| formula | symmetry | system | theory | remark | result |
|---|---|---|---|---|---|
| Sm3WO7 | C2221 | - | ML-r2SCAN+rVV10 | - | conduction-band effective mass 1.46 m₀ |
| OsHf on top of a-HfO2 | - | - | ML-r2SCAN | a learned potential made the glass; this method failed a lab check | Φm,eff 3.65 eV |
| Y6H10N8S12Sr | C2/c | - | ML-r2SCAN+rVV10 | - | conduction-band effective mass 2.8 m₀ |
| Th4As3S | P2/c | (010) surface | an ML model of the study of adsorption in HSE06+D4 (starting from r2SCAN's structures) | - | energy of adsorption of CO from the D4-corrected HSE06 hybrid functional -1.23 eV |